A fitted model's guesses for materials that may not exist (not calculations).

ML-DFT (r2SCAN) gives dilute-limit Pd incorporation in body-centered cubic Ta a heat of solution from its element of -0.74 eV.